Formula  Method  Remark  Mean coordination of the cations
amorphous Al78Si15Mo7 oxynitride with 34% N  ML-r2SCAN+rVV10  a learned potential made the glass  4.40